Estimates, from a fitted model

For each compound: ML-estimated elastic constant C13 [GPa]; ML-estimated bulk modulus K [GPa]
ErAsS4: 33.8, 42.7
Ca2MgBr6: 9.8, 19.9
In3O6Rh: 144, 198
Sr3Sb2Cl3F13: 22.6, 39.4
GeC0.85N0.15O3: 23.3, 26.3
Si2SnBe2O8: 98, 143
Cs3LuGe3Cl12: 9.8, 14.4
MnIn2Ag2F10: 55, 68
Hf0.92Sc0.08: 63, 101
Zr5Ni3O13: 119, 175
LiScTe2: 21.6, 35.9
Ga0.95Y0.05N: 108, 187